Neural-network predictions for real and hypothetical materials (not first-principles results).

With ML-r²SCAN+rVV10 with HSE06 band edges, we obtain for substitutional Cr on the Mg site in MgCdTe2 (Pmc21) (in the growth that favours it most) (remark: further charges may be stable) a defect formation energy ΔH_D,q (q = +1, E_F = E_V) of 0.40 eV. With ML-r²SCAN with HSE06 band edges, we obtain for substitutional Mg on the Cu site in cuprite cuprous oxide (in the growth that favours it most) (remark: further charges may be stable) a defect formation energy ΔH_D,q (q = +1, E_F = E_V) of 1.53 eV. Calculations on the Si self-interstitial in Si3P4 (Fd-3m) (in the growth that favours it most) with ML-r²SCAN with HSE06 band edges (remark: further charges may be stable) yield a defect formation energy ΔH_D,q (q = +1, E_F = E_V) of 2.54 eV. Calculations on substitutional C on the S site in palladium sulfide (PdS) (P42/m) (in the growth that favours it most) with ML-r²SCAN with HSE06 band edges (remark: further charges may be stable) yield a defect formation energy ΔH_D,q (q = +1, E_F = E_V) of 3.27 eV. With ML-r²SCAN+rVV10 with HSE06 band edges, we obtain for substitutional Li on the Sr site in SrY2S4 (Cmcm) (in the growth that favours it most) (remark: further charges may be stable) a defect formation energy ΔH_D,q (q = +1, E_F = E_V) of 1.18 eV. With ML-r²SCAN with HSE06 band edges, we obtain for antisite Rb on the Th sublattice in Rb4ThW4O16 (C2/c) (in the growth that favours it most) (remark: further charges may be stable) a defect formation energy ΔH_D,q (q = +1, E_F = E_V) of 4.24 eV. Calculations on substitutional Sr on the Ag site in Ag2CdZn3Ga2S8 (P1) (in the growth that favours it most) with ML-r²SCAN with HSE06 band edges (remark: further charges may be stable) yield a defect formation energy ΔH_D,q (q = +1, E_F = E_V) of 0.04 eV. Calculations on substitutional N on the S site in Mg5SeS4 (I4/mmm) (in the growth that favours it most) with ML-r²SCAN with HSE06 band edges (remark: further charges may be stable) yield a defect formation energy ΔH_D,q (q = +1, E_F = E_V) of 1.94 eV. Calculations on substitutional Li on the Cd site in BeCd2HgS4 (I-4) (in the growth that favours it most) with ML-r²SCAN+rVV10 with HSE06 band edges (remark: further charges may be stable) yield a defect formation energy ΔH_D,q (q = +1, E_F = E_V) of 0.78 eV. With ML-r²SCAN with HSE06 band edges, we obtain for substitutional Se on the F site in yttrium fluoride (YF3) (P63/m) (in the growth that favours it most) (remark: further charges may be stable) a defect formation energy ΔH_D,q (q = +1, E_F = E_V) of -1.26 eV. Calculations on antisite Sc on the W sublattice in Sc2WO6 (Pmn21) (in the growth that favours it most) with ML-r²SCAN with HSE06 band edges (remark: further charges may be stable) yield a defect formation energy ΔH_D,q (q = +1, E_F = E_V) of 3.96 eV. Calculations on a H interstitial in yttrium oxide (Y2O3) (Ia-3) (in the growth that favours it most) with ML-r²SCAN with HSE06 band edges (remark: further charges may be stable) yield a defect formation energy ΔH_D,q (q = +1, E_F = E_V) of -1.94 eV. With ML-r²SCAN+rVV10 with HSE06 band edges, we obtain for substitutional Li on the Hg site in MgHg3Se4 (P-43m) (in the growth that favours it most) (remark: further charges may be stable) a defect formation energy ΔH_D,q (q = +1, E_F = E_V) of 0.96 eV. With ML-r²SCAN+rVV10 with HSE06 band edges, we obtain for the Se self-interstitial in Ca3SnSe4 (R-3m) (in the growth that favours it most) (remark: further charges may be stable) a defect formation energy ΔH_D,q (q = +1, E_F = E_V) of 1.91 eV. Calculations on substitutional Cl on the O site in Sn2(SO4)3 (P-1) (in the growth that favours it most) with ML-r²SCAN+rVV10 with HSE06 band edges (remark: further charges may be stable) yield a defect formation energy ΔH_D,q (q = +1, E_F = E_V) of -0.22 eV. With ML-r²SCAN with HSE06 band edges, we obtain for a Sn-site vacancy in copper manganese tin sulfide (Cu2MnSnS4) (Pmn21) (in the growth that favours it most) (remark: further charges may be stable) a defect formation energy ΔH_D,q (q = +1, E_F = E_V) of 2.62 eV. Calculations on substitutional Mg on the Cu site in CuGaTeSe (Cc) (in the growth that favours it most) with ML-r²SCAN+rVV10 with HSE06 band edges (remark: further charges may be stable) yield a defect formation energy ΔH_D,q (q = +1, E_F = E_V) of 0.18 eV. Calculations on substitutional Sn on the Bi site in bismuth selenite (Bi2(SeO3)3) (P21/c) (in the growth that favours it most) with ML-r²SCAN with HSE06 band edges (remark: further charges may be stable) yield a defect formation energy ΔH_D,q (q = +1, E_F = E_V) of -0.63 eV. With ML-r²SCAN+rVV10 with HSE06 band edges, we obtain for substitutional P on the Cl site in cesium sodium scandium chloride (Cs2NaScCl6) (R-3) (in the growth that favours it most) (remark: further charges may be stable) a defect formation energy ΔH_D,q (q = +1, E_F = E_V) of 0.04 eV. With ML-r²SCAN with HSE06 band edges, we obtain for interstitial H in Bi3InO6 (R-3) (in the growth that favours it most) (remark: further charges may be stable) a defect formation energy ΔH_D,q (q = +1, E_F = E_V) of -1.37 eV. Calculations on a Ge-site vacancy in TiGeO4 (Cm) (in the growth that favours it most) with ML-r²SCAN with HSE06 band edges (remark: further charges may be stable) yield a defect formation energy ΔH_D,q (q = +1, E_F = E_V) of 5.58 eV. Calculations on Cl on O's site in MgTe2O5 (Pbcn) (in the growth that favours it most) with ML-r²SCAN with HSE06 band edges (remark: further charges may be stable) yield a defect formation energy ΔH_D,q (q = +1, E_F = E_V) of 0.38 eV. Calculations on substitutional S on the P site in BaP10 (Cmc21) (in the growth that favours it most) with ML-r²SCAN with HSE06 band edges (remark: further charges may be stable) yield a defect formation energy ΔH_D,q (q = +1, E_F = E_V) of 0.06 eV. With ML-r²SCAN+rVV10 with HSE06 band edges, we obtain for a H interstitial in antimony telluride (Sb2Te3) (P21/m) (in the growth that favours it most) (remark: further charges may be stable) a defect formation energy ΔH_D,q (q = +1, E_F = E_V) of 1.33 eV. With ML-r²SCAN with HSE06 band edges, we obtain for substitutional F on the O site in barium orthostannate (Ba2SnO4) (Pna21) (in the growth that favours it most) (remark: further charges may be stable) a defect formation energy ΔH_D,q (q = +1, E_F = E_V) of -2.12 eV. With ML-r²SCAN+rVV10 with HSE06 band edges, we obtain for a Sr-site vacancy in SrGeSe2 (Pnma) (in the growth that favours it most) (remark: further charges may be stable) a defect formation energy ΔH_D,q (q = +1, E_F = E_V) of 1.70 eV. Calculations on Mg on Cu's site in Sc3CuGeS7 (P63) (in the growth that favours it most) with ML-r²SCAN with HSE06 band edges (remark: further charges may be stable) yield a defect formation energy ΔH_D,q (q = +1, E_F = E_V) of -0.40 eV. Calculations on substitutional F on the S site in lanthanum copper oxysulfide (LaCuOS) (P4/nmm) (in the growth that favours it most) with ML-r²SCAN with HSE06 band edges (remark: further charges may be stable) yield a defect formation energy ΔH_D,q (q = +1, E_F = E_V) of 1.02 eV. Calculations on Sn on S's site in SnS2 (I-42d) (in the growth that favours it most) with ML-r²SCAN with HSE06 band edges (remark: further charges may be stable) yield a defect formation energy ΔH_D,q (q = +1, E_F = E_V) of 0.31 eV. With ML-r²SCAN with HSE06 band edges, we obtain for substitutional Pr on the Sr site in Sr2Zn2O2SeS (P3m1) (in the growth that favours it most) (remark: further charges may be stable) a defect formation energy ΔH_D,q (q = +1, E_F = E_V) of -1.74 eV. Calculations on Al on Ti's site in TiSn2O4 (P42/mbc) (in the growth that favours it most) with ML-r²SCAN with HSE06 band edges (remark: further charges may be stable) yield a defect formation energy ΔH_D,q (q = +1, E_F = E_V) of 1.17 eV. With ML-r²SCAN with HSE06 band edges, we obtain for interstitial H in Y3ONS2 (C2/m) (in the growth that favours it most) (remark: further charges may be stable) a defect formation energy ΔH_D,q (q = +1, E_F = E_V) of -1.19 eV.